formula	symmetry	theory	remark	top zone-centre optical mode [1/cm]
Fe4Ni4Bi7AuO24	R3	ML-r2SCAN+U	without LO-TO splitting	623
CoFeVO5	Pnma	ML-r²SCAN	without LO-TO splitting	913
RbInO2	R-3m	ML-r²SCAN	without LO-TO splitting	495
BaCaMgSbAs	Cmc21	ML-r2SCAN+rVV10	without LO-TO splitting	270
Ca2Ag2SeS2	C2/m	ML-r2SCAN+rVV10	without LO-TO splitting	282
BaSr2La2YSi12	P-42m	ML-r²SCAN	without LO-TO splitting	442
CaLaFeSnO6	Pc	ML-r2SCAN+U	without LO-TO splitting	697
NaSO2	P2/c	ML-r²SCAN	without LO-TO splitting	1083
Zr2Pb(CN)6	P-31m	ML-r²SCAN	without LO-TO splitting	2134
Sr2PdCuN	P4/mmm	ML-r²SCAN	without LO-TO splitting	494
I2NdPO6	P-1	ML-r2SCAN+U	without LO-TO splitting	1100
TiTaSbO6	P-1	ML-r2SCANh	without LO-TO splitting	895
Ra2TaN3	Cmc21	ML-r²SCAN	without LO-TO splitting	850
Ba9Bi2S6	P-31m	ML-r2SCAN+rVV10	without LO-TO splitting	230
SrZnFe(PO4)2	P-1	ML-r2SCAN+U	without LO-TO splitting	1137
Zn3CdTe4	P-3m1	ML-r2SCAN+rVV10	without LO-TO splitting	195